At the ML-r²SCAN+rVV10 level, a neutral vacancy on the selenium sublattice (VSe) in manganese selenide (MnSe2) [Pa-3] (Se-rich) shows an energy of formation of 1.30 eV. At the ML-r²SCAN+U level, a neutral vacancy on the selenium sublattice (VSe) in KCr(SeO4)2 [P-3] (Se-rich) shows an energy of formation of 5.80 eV.